Machine-learning estimates, not calculations

P6_3/mmc Os(0001)/Fm-3m GeTe(111) was studied in ML-r2SCAN+rVV10 (remark: this method failed a lab check: work of separation), where its work of separation equals 1.92 J/m².
Within ML-r2SCAN+rVV10, Pbcm CaNb2O4(100)/P4/nmm SnO(001) is found to have a work of separation of 0.8 J/m².
Within ML-r2SCAN+rVV10, Pbcn V2C(110)/P6_3/mmc V2AlC(0001) is found to have a work of separation of 4.89 J/m².
Within ML-r2SCAN+rVV10, P2_1/m HfTe3(001)/I4/mcm Mo2B(211) is found to have a work of separation of 1.86 J/m².